# ML estimates for known or invented materials (not first-principles results)

| crystal | symmetry | system | theory | work function φ [eV] |
|---|---|---|---|---|
| Li4ZnSi | P-3m1 | (01-11) surface | ML-r2SCAN | 2.78 |
| Li6Mg2Al4Ag3 | Fm-3m | (100) surface | ML-PBEsol | 3.43 |
| SrCu<sub>2</sub> | Fd-3m, #227 | (100) slab | ML-r2SCAN | 2.61 |
| Hf11W3N14 | C2 | (100) surface | ML-r2SCAN | 3.07 |